Ca$_{2}$Y$_{2}$Sn$_{2}$O (calcium yttrium tin oxide) (I4/mmm, tetragonal) by ML-r2SCAN => E$_{form}$ -1.59 eV per atom
Ga$_{0.375}$In$_{0.625}$As/In$_{0.625}$Al$_{0.375}$As$_{0.875}$P$_{0.125}$ grown on InP(001) by ML-HSE06+SOC (remark: this method failed a lab check) => valence band step from In$_{0.625}$Al$_{0.375}$As$_{0.875}$P$_{0.125}$ to In$_{0.625}$Ga$_{0.375}$As 0.25 eV
YGe$_{3}$(001)/Ba$_{2}$PdF$_{6}$(100) by ML-r²SCAN+rVV10 (remark: this method failed a lab check) => ideal work of separation 1.34 J/m2
Ba-Y-Ga-Cu compound BaY$_{3}$Ga$_{2}$Cu (P2$_{1}$, monoclinic) by ML-r2SCAN => rigidity modulus 21.5 GPa
C22H26O4 (C2/m) by ML-r²SCAN+rVV10, averaged at 300 K => mean hole effective mass m$_{h}$* 7.2 m_e
Ca$_{4}$HfTa$_{3}$N$_{8}$ (calcium hafnium tantalum nitride) (R$\bar{3}$m, rhombohedral) by ML-PBEsol => incompressibility 209 GPa
YZn(100)/CoSn(20$\bar{2}$1) by ML-r²SCAN+rVV10 (remark: this method failed a lab check) => ideal work of separation 3.00 J/m2
NaLa3Te4 (I4/mmm) by ML-PBEsol => predicted energy gap 0.00 eV
Hf-Os-Al compound Hf$_{4}$Os$_{5}$Al (P4/mmm, tetragonal) by ML-HSE06 => predicted energy gap 0.00 eV
2L-Ni$_{5}$As$_{2}$Se$_{4}$ by ML-r²SCAN+rVV10 (remark: this method failed a lab check) => W$_{sep}$ 0.474 J/m2
Sc$_{2}$O$_{2}$S(0001) deposited on SrTiO$_{3}$(100) by ML-r²SCAN+rVV10 with HSE06 band edges => valence band step from SrTiO$_{3}$ to Sc$_{2}$O$_{2}$S 1.17 eV
LiBa3Sb2O9 (Cmcm), (151) surface by ML-r2SCAN => electron work function 5.48 eV
interface between TaAl and amorphous HfO$_{2}$ by ML-r2SCAN (remark: a learned potential made the glass) => rigid work of separation 2.23 J/m2
WSi$_{2}$(110) contact to SnSe monolayer by ML-r²SCAN+rVV10 with HSE06 band edges (remark: this method failed a lab check) => Schottky barrier Φ$_{n}$ 0.58 eV
Pb2(SO4)F2 (C2/c), Tb on Pb's site, in the growth that favours it most by ML-r²SCAN with HSE06 band edges (remark: further charges may be stable) => energy of defect formation with the Fermi level at the gap centre 0.71 eV
BiSb$_{3}$O$_{6}$ (P2$_{1}$/m, monoclinic) by ML-r²SCAN and r²SCAN+rVV10 => ε(0) 35.6
Ce-Ga compound CeGa (Cmcm, orthorhombic) by ML-r2SCAN => E$_{form}$ -0.61 eV per atom
MgSbO(PO$_{4}$) (P$\bar{1}$, triclinic) by ML-r²SCAN+U => effective mass (holes) 1.87 m_e
amorphous 48.4B$_{2}$O$_{3}$–28.6ZnO–10.3Sc$_{2}$O$_{3}$–12.7BaO (mol%) by ML-r²SCAN+rVV10 (remark: a learned potential made the glass) => modulus of elasticity in tension 60 GPa
Ba-Zn-Sn compound BaZnSn$_{3}$ (P$\bar{4}$2m, tetragonal) by ML-r²SCAN+rVV10 => E$_{form}$ -0.39 eV per atom
Ir (Fm-3m), dilute Cu solute by ML-r2SCAN => solution energy referenced to the solute's elemental chemical potential 0.48 eV
amorphous Ca81Hf12Mg7 oxide by ML-r²SCAN+rVV10 (remark: a learned potential made the glass) => modulus of elasticity in tension 79 GPa
W$_{3}$Se$_{4}$ (tungsten selenide) (R$\bar{3}$, rhombohedral), neutral missing tungsten atom (v$_{W}$), μ_W at the W-rich limit by ML-r2SCAN => E$_{form}$ 2.26 eV
amorphous Si70Ge15Sr9Co6 oxide by ML-r²SCAN with HSE06's shift (remark: a learned potential made the glass; this method failed a lab check) => predicted optical band gap (Tauc) 5.64 eV